Estimated by a model fitted to DFT

At the ML-predicted r2SCAN level, the +3 state of Mn atom at an interstitial site in zinc-blende CdTe shows a migration energy of 0.73 eV.
At the estimated HSE06 level, O on In's site next to interstitial F in bixbyite In2O3 (remark: shallow levels aren't counted) shows a +1/0 level relative to the VBM of 1.11 eV.
According to ML-HSE06, the B_Ga-Ti_Ga pair in zinc-blende GaP has a binding energy evaluated at the conduction band's bottom of 0.08 eV.
According to estimated HSE06, interstitial N beside Cu on the Ti site in tetragonal SrTiO3 has a binding energy (positive if they attract) (Cu_Ti(-3) + N_i(0) → Cu_Ti–N_i(-3)) of 0.4 eV.
According to surrogate HSE06, a complex of the Cr_i defect and a single Nb atom replacing Al at nearest-neighbour separation in theta-Al2O3 in C2/m has an association energy for Nb_Al(-1) + Cr_i(0) → Nb_Al–Cr_i(-1) of 1.27 eV.
At the ML-estimated HSE06 level, a nearest-neighbor pair of a K_i interstitial and calcium replacing a germanium atom in rutile GeO2 in P42/mnm (remark: shallow levels aren't counted) shows a transition level above valence band (0/-1) of 0.95 eV.
At the surrogate HSE06 level, one W atom in place of a host Ti atom immediately neighbouring the H_i defect in rutile TiO2 in P42/mnm (remark: shallow levels aren't counted) shows a thermodynamic charge transition level (0/-1) from the valence band of 3.26 eV.
According to ML-predicted r2SCAN, Au on interstitial sites in charge state -1 in YOF (rhombohedral) has a hopping barrier for long-range diffusion of 1.34 eV.
According to estimated HSE06, arsenic replacing an indium atom next to substitutional gallium on the phosphorus sublattice in zinc-blende InP (remark: shallow levels aren't counted) has a transition level below conduction band (+1/0) of 0.92 eV.
According to surrogate HSE06, a nearest-neighbor pair of substitutional iron on the zirconium sublattice and substitutional carbon on the oxygen sublattice in Hf0.5Zr0.5O2 in hafnia's polar orthorhombic form, with Hf and Zr in alternate (001) planes (remark: shallow levels aren't counted) has a +5/+4 level, VBM-referenced of 1.81 eV.
According to ML-predicted HSE06, the C_Sb-Cl_Sb pair in zinc-blende GaSb has a binding energy (positive if they attract) (C_Sb(-1) + Cl_Sb(+1) → C_Sb–Cl_Sb(0)) of 0.32 eV.
At the ML-estimated r2SCAN level, P on interstitial sites in the +1 charge state in WSe2 (bulk 2H) shows a diffusion barrier of 1.09 eV.
According to ML-predicted HSE06, the F interstitial and an extra Cu atom between lattice sites side by side in SiGe, ordered as zinc blende (the real alloy is random) (remark: shallow levels aren't counted) has a thermodynamic +2/0 level above the valence band of 0.04 eV.
According to ML-HSE06, the nearest-neighbour configuration of a single Ta atom replacing Ga and a single Si atom replacing Ga in β-Ga2O3 has a binding energy in the neutral charge state of 0.02 eV.
According to ML-r2SCAN, Pd on interstitial sites in charge state +4 in monoclinic ZrO2 has a migration barrier of 3.5 eV.
According to ML-HSE06, a single Ge atom replacing B adjacent to one Sb atom in place of a host B atom in c-BN has a binding energy (positive if they attract) (Ge_B(-1) + Sb_B(0) → Ge_B–Sb_B(-1)) of 1.57 eV.
At the ML-HSE06 level, a single N interstitial directly beside As substituting for Al in wurtzite AlN shows a binding energy (positive if they attract) (As_Al(+2) + N_i(+1) → As_Al–N_i(+3)) of -1.42 eV.
At the ML-predicted r2SCAN level, K atom at an interstitial site in the +1 charge state in germanium shows a hopping barrier for long-range diffusion of 1.26 eV.
According to ML-estimated HSE06, tungsten in place of one hafnium atom beside titanium at a hafnium site in monoclinic HfO2 has a binding energy of the pair in charge state -1 of 0.04 eV.
According to ML-HSE06, the Sn_C-W_C complex in 3C-SiC has an association energy for Sn_C(0) + W_C(+1) + e⁻ → Sn_C–W_C(0) of 0.07 eV.
According to estimated HSE06, substitutional Si on the B sublattice paired with an O interstitial in cubic BAs in F-43m has a binding energy at E_F = the conduction band's bottom of 0.09 eV.
At the estimated HSE06 level, one B atom in place of a host Y atom immediately neighbouring one Cd atom in place of a host Y atom in cubic Y2O3 in Ia-3 shows a complex binding energy for total charge -1 of 0.4 eV.
According to estimated r2SCAN, interstitial Sb atoms in the +1 charge state in ZnTe in F-43m (zinc-blende) has a migration barrier of 0.62 eV.
At the surrogate HSE06 level, Fe on Mg's site next to interstitial N in rock-salt MgO (remark: shallow levels aren't counted) shows a position of the +3/+2 level above the VBM of 0.48 eV.